Source of all values: a machine-learned model estimating the named method's output, not calculations or measurements. Some random noise has been added.

The entry for Pt(001) on delafossite-type PdCoO2(01-12) with B at 2.9 atoms per nm² between them (remark: this method has passed no lab check, and failed one on pairs that react) records the ML-predicted r2SCAN+rVV10 work of separation (relaxed, with the impurity staying on whichever surface gives the lower energy) as 2.5 J/m².
The ML-predicted r2SCAN+rVV10 value of the impurity-modified work of separation for monoclinic tungsten trioxide-type WO3(001) covered first with O at a coverage of 3/4 ML and then with Fe(110) (remark: this method failed a lab check: a work of adhesion's change between two substrates) is about 0.4 J/m2.
System: a single Pd interstitial located at the Si(110)/Hf4CuSi4 boundary (remark: an idealized interface); functional: ML-predicted r2SCAN; interface segregation energy: -2.7 eV.
As for OsB2(110) (ruthenium diboride structure) coated with Ir(111), with O at an areal density of 6.0 nm^-2 at the boundary (remark: not checked against measurements), the impurity-modified work of separation with ML-predicted r2SCAN comes out at 1.44 J/m2.
Note on the Ru interstitial at the Ni2Si (Co2Si type)/Ge(001) interface (remark: an idealized interface): interfacial dopant segregation energy with ML-predicted r2SCAN is -2.2 eV.
